Estimated by a model fitted to DFT

Fe3Si(111) grown on Co2AlSi2(01-11); ML-predicted r2SCAN+rVV10; work of separation 3.9 J/m²
Na(100) grown on MgSiAs2(110); ML-predicted r2SCAN+rVV10 (remark: this method failed a lab check: work of separation); work of separation 1.03 J/m²
LaSb(100) grown on AlB2(10-12); ML-predicted r2SCAN+rVV10; work of separation 1.51 J/m²
GaO2H(100) grown on hexagonal Si3N4(11-20); ML-predicted r2SCAN+rVV10; work of separation 1.26 J/m²
P-3m1 BaMg2Sb2(0001) on P212121 BeO2H2(101); ML-predicted r2SCAN+rVV10; work of separation 0.7 J/m²
Pm-3m RuAl(111) on P63/mmc Ti3Al(0001); ML-predicted r2SCAN+rVV10; work of separation 5.22 J/m²
Os(0001) in contact with corundum-structured In2O3(11−20); ML-predicted r2SCAN+rVV10 (remark: this method failed a lab check: a work of adhesion's change between two substrates); work of separation 1.96 J/m²
ThTe(110) grown on Cs(110); ML-predicted r2SCAN+rVV10; work of separation 0.41 J/m²
Ni2Si(001) grown on Mg2PN3(100); ML-predicted r2SCAN+rVV10 (remark: this method failed a lab check: work of separation); work of separation 1.89 J/m²
TiRu(100) grown on GaTe(20-1); ML-predicted r2SCAN+rVV10 (remark: this method failed a lab check: work of separation); work of separation 1.44 J/m²
Pnma BaI2(100) on Pnma Cs2S(100); ML-predicted r2SCAN+rVV10; work of separation 0.3 J/m²
β-W(110) grown on Ru2Si(010); ML-predicted r2SCAN+rVV10; work of separation 5.5 J/m²
Fm-3m LaMg3(110) on Fm-3m Yb(100); ML-predicted r2SCAN+rVV10; work of separation 1.64 J/m²
YScO3(110) grown on BaNiO3(10-10); ML-predicted r2SCAN+rVV10; work of separation 1.27 J/m²
NiSi(001) grown on AlB2-type YSi2(10-11); ML-predicted r2SCAN+rVV10; work of separation 2.1 J/m²
Au(100) grown on Y2C3(100); ML-predicted r2SCAN+rVV10; work of separation 2.46 J/m²